Machine-learning estimates, not calculations

At the surrogate r2SCAN+rVV10 level, R-3m Sb(0001) on Pm-3m TiRe(100) shows a work of separation of 2.7 J/m2.
According to surrogate r2SCAN+rVV10, Rh2P(110) [Fm-3m] with a ScPt(111) [Pm-3m] overlayer has a work of separation of 3.1 J/m2.
According to surrogate r2SCAN+rVV10, TaNi3(001) [Pmmn] with an YB2(10-11) [P6/mmm] overlayer has a work of separation of 3.5 J/m2.
According to surrogate r2SCAN+rVV10, Fm-3m Pt(111) on I4/mcm Ta2Si(112) has a work of separation of 5.1 J/m2.
At the surrogate r2SCAN+rVV10 level, Pm-3m ErMg(110) on Fm-3m Au(111) shows a work of separation of 3.2 J/m2.
According to surrogate r2SCAN+rVV10, W(111) [Im-3m] with a Co2MnSi(110) [Fm-3m] overlayer has a work of separation of 4.4 J/m2.
At the surrogate r2SCAN+rVV10 level, Pm-3m SrMg(100) on P63/mmc Ti2GaN(0001) shows a work of separation of 2.4 J/m2.
At the surrogate r2SCAN+rVV10 level, WSi2(110) [I4/mmm] with an YCu5(0001) [P6/mmm] overlayer shows a work of separation of 3.6 J/m2.
According to surrogate r2SCAN+rVV10, P63/mmc Pt2Si3(0001) on Fm-3m ZrN(100) has a work of separation of 2.4 J/m2.
At the surrogate r2SCAN+rVV10 level, F-43m BeTe(110) on R-3m SmSI(0001) shows a work of separation of 0.2 J/m2.
According to surrogate r2SCAN+rVV10, KAs(001) [P212121] with a Nb5B6(010) [Cmmm] overlayer (remark: this method failed a lab check: work of separation) has a work of separation of 2.7 J/m2.
At the surrogate r2SCAN+rVV10 level, Cu3NbSe4(100) [P-43m] with a NaTmS2(10-14) [R-3m] overlayer shows a work of separation of 0.8 J/m2.